{"formula": "glassy 71.8SiO2-19.2Al2O3-9Ta2O5 (mol%)", "xc": "ML-r2SCAN", "remark": "a learned potential made the glass", "estimated gap with tail states [eV]": 3.88}
{"formula": "BiGaNbZr8", "sg": "Amm2", "case": "Nb and Ga on each other's sites, charge: 0", "xc": "ML-r2SCAN", "energy to exchange two nearby atoms [eV]": 0.27}